non-crystalline YTe (atomic ratio Y:Te = 19:81) by ML-r2SCAN+rVV10 (remark: a learned potential made the glass) => Young's modulus 24.3 GPa
trigonal BaMg₂Sb₂ (0001)/monoclinic Nb₂O₅ (100) interface by ML-r2SCAN+rVV10 with HSE06 band edges => valence offset (film less substrate) 3.98 eV
non-crystalline GeSiSe (atomic ratio Ge:Si:Se = 11:36:53) by ML-r2SCAN with HSE06's shift (remark: a learned potential made the glass; this method failed a lab check) => estimated Tauc gap 1.79 eV
Si₄Sn₂₁Se₂O₄₈ (P2₁/c, no. 14), Sb dopant on a Si site by ML-HSE06 (remark: further charges may be stable) => transition level above valence band (+1/0) 2.22 eV